Machine-learning estimates, not calculations

diamond, Cl_i-H_i pair by surrogate HSE06 → binding energy (positive if they attract) (Cl_i(+1) + H_i(0) → Cl_i–H_i(+1)) 1.58 eV
monoclinic ZrO2 (P21/c), B occupying one Zr site next to Y substituting for Zr by ML-predicted HSE06 → binding energy with pair and constituents neutral 1.56 eV
α-Al2O3 (R-3c), Ba on Al's site next to Zr on Al's site by ML-estimated HSE06 → binding energy for Ba_Al(0) + Zr_Al(+1) → Ba_Al–Zr_Al(+1) 0.56 eV
polar orthorhombic HfO2, K on the Hf sublattice next to Sn at a site normally held by Hf by estimated HSE06 → binding energy in the neutral charge state 0.54 eV
cubic GaAs, single Co interstitial in the first coordination shell of O substituting for As by estimated HSE06 → defect-pair binding energy for O_As(+1) + Co_i(+1) → O_As–Co_i(+2) -0.11 eV
InGaZnO4 (P2/m), complex of the V_Ga defect and Lu occupying one Zn site at nearest-neighbour separation, an ordered alloy by ML-HSE06 → fixed-charge binding energy for Lu_Zn(+1) + v_Ga(-3) → Lu_Zn–v_Ga(-2) 1.4 eV
Si-I, Si interstitial beside an extra, interstitial Mn atom by surrogate HSE06 → complex binding energy with E_F at the valence band's top 0.58 eV
HfZrO4 (Pc), complex of an Al atom occupying a Zr site and Re in place of one Zr atom, an ordered alloy by surrogate HSE06 → stabilization energy of the pair in Al_Zr(-1) + Re_Zr(0) → Al_Zr–Re_Zr(-1) 0.07 eV